Estimates for ideal, clean interfaces

- hexagonal niobium nitride (10-10)/B13C2(01-15): estimated r2SCAN+rVV10 work of separation 2.93 J/m2
- arsenic triselenide (010)/RbYS2(10-14): estimated r2SCAN+rVV10 work of separation 0.37 J/m2
- CuBS2(101)/lithium chloride (100): estimated r2SCAN+rVV10 work of separation 0.38 J/m2
- diplatinum silicide (100)/palladium silicide (10-10): estimated r2SCAN+rVV10 work of separation 3.02 J/m2